Surrogate-model predictions

## wurtzite AlN (space group P63mc), K on Al's site next to Zn on Al's site
surrogate HSE results
remark: shallow levels aren't counted
trap level E_t − E_v (+2/+1): 0.11 eV

## HfO2 (space group Pca21), Sn on Hf's site next to Ta on Hf's site
estimated HSE results
remark: shallow levels aren't counted
trap level E_t − E_v (−4/−5): 5.55 eV

## 4H-SiC, nitrogen interstitial adjacent to an indium substitutional on silicon (Nᵢ–In(Si))
ML-HSE results
remark: shallow levels aren't counted
trap level E_t − E_v (0/−1): 1.71 eV

## zinc-blende SiGe (space group F-43m), La on Ge's site next to P on Ge's site, an ordered alloy
surrogate HSE results
remark: shallow levels aren't counted
trap level E_t − E_v (+1/0): 0.29 eV

## Si₂N₂O (space group Cmc2₁), yttrium substitutional on silicon adjacent to a carbon substitutional on silicon (Y(Si)–C(Si))
ML-HSE results
remark: shallow levels aren't counted
trap level E_t − E_v (+1/0): 0.6 eV

## HfZrO4 (space group Pc), Na on Zr's site next to a vacancy of Hf, an ordered alloy
ML-HSE results
remark: shallow levels aren't counted
trap level E_t − E_v (−1/−2): 1.67 eV

## monoclinic ZrO₂ (space group P2₁/c), manganese interstitial adjacent to a magnesium substitutional on zirconium (Mnᵢ–Mg(Zr))
ML-predicted HSE results
remark: shallow levels aren't counted
trap level E_t − E_v (−2/−3): 5.09 eV

## alpha-quartz GeO2 (space group P3121), Fe on Ge's site next to Ti on Ge's site
ML-predicted HSE results
remark: shallow levels aren't counted
trap level E_t − E_v (+2/+1): 0.21 eV

## A-type La₂O₃, oxygen self-interstitial adjacent to a zinc substitutional on lanthanum (Oᵢ–Zn(La))
ML-predicted HSE results
remark: shallow levels aren't counted
trap level E_t − E_v (−3/−5): 5.12 eV

## diamond (C), iron interstitial adjacent to nitrogen on a lattice site (Feᵢ–N(C))
ML-HSE results
remark: shallow levels aren't counted
trap level E_t − E_v (+1/0): 3.21 eV

## Si-I, lithium interstitial adjacent to silver on a lattice site (Liᵢ–Ag(Si))
surrogate HSE results
remark: shallow levels aren't counted
trap level E_t − E_v (0/−1): 0.77 eV

## tetragonal SrTiO₃ (space group I4/mcm), calcium substitutional on titanium adjacent to a carbon substitutional on oxygen (Ca(Ti)–C(O))
ML-HSE results
remark: shallow levels aren't counted
trap level E_t − E_v (+4/+2): 2.07 eV

## alpha-GaN, niobium substitutional on gallium adjacent to a bromine substitutional on nitrogen (Nb(Ga)–Br(N))
ML-HSE results
remark: shallow levels aren't counted
trap level E_t − E_v (+4/+3): 1.25 eV

## diamond-cubic Ge (space group Fd-3m), nitrogen interstitial adjacent to phosphorus on a lattice site (Nᵢ–P(Ge))
ML-HSE results
remark: shallow levels aren't counted
trap level E_t − E_v (+1/0): 0.05 eV

## beta-Ga2O3 (space group C2/m), Li on Ga's site next to P on O's site
surrogate HSE results
remark: shallow levels aren't counted
trap level E_t − E_v (+3/+1): 2.68 eV

## zinc blende GaP, gallium divacancy (V(Ga)–V(Ga))
ML-estimated HSE results
remark: shallow levels aren't counted
trap level E_t − E_v (0/−1): 0.52 eV

## alpha-quartz SiO₂ (space group P3₂21), nitrogen substitutional on oxygen adjacent to a barium substitutional on silicon (N(O)–Ba(Si))
surrogate HSE results
remark: shallow levels aren't counted
trap level E_t − E_v (+1/0): 1.9 eV

## alpha-Al₂O₃ (space group R-3c), iron substitutional on aluminum adjacent to a beryllium substitutional on aluminum (Fe(Al)–Be(Al))
ML-estimated HSE results
remark: shallow levels aren't counted
trap level E_t − E_v (−2/−3): 7.97 eV

## bixbyite In2O3 (space group Ia-3), Ga on In's site next to P on O's site
estimated HSE results
remark: shallow levels aren't counted
trap level E_t − E_v (+3/+1): 1.87 eV

## zinc blende ZnSe, sulfur substitutional on selenium adjacent to a hafnium substitutional on zinc (S(Se)–Hf(Zn))
surrogate HSE results
remark: shallow levels aren't counted
trap level E_t − E_v (+1/0): 2.04 eV